{"formula": "Ba3W on amorphous SiO2", "xc": "ML-DFT (r2SCAN)", "remark": "a learned potential made the glass; this method failed a lab check", "effective work function of the metal on the dielectric [eV]": 2.81}
{"formula": "glassy Si0.16Se0.67S0.17", "xc": "an ML model of a learned potential", "density (d) [g/cm3]": 3.25}
{"formula": "Cd2HgSb6Te4S8", "sg": "C2/m", "xc": "ML-hybrid DFT (HSE06)", "estimated band gap [eV]": 1.02}
{"formula": "AgBiO8S2", "sg": "I-4, tetragonal", "xc": "ML-hybrid DFT (HSE06)", "high-frequency relative permittivity": 3.69}
{"formula": "F-43m InSb(100) covered by P63/mmc Zr(0001)", "xc": "ML-r²SCAN+rVV10", "remark": "this method failed a lab check", "ideal work of separation [J m⁻²]": 2.57}
{"formula": "HgLiTe2", "sg": "R-3m, rhombohedral", "xc": "ML-r²SCAN+rVV10", "Drude plasma frequency [eV]": 4.68}
{"formula": "IrO4Ta", "sg": "P2/c, monoclinic", "case": "O vacancy (V(O)) diffusion, ion charge: -2, path: the easiest", "xc": "ML-HSE06 on a learned potential's paths", "barrier height for migration [eV]": 1.89}
{"formula": "a-Hf0.5Cr0.2Co0.18Nb0.12", "xc": "ML-DFT (r2SCAN)", "remark": "a learned potential made the glass", "mass per unit volume [g/cm3]": 11.59}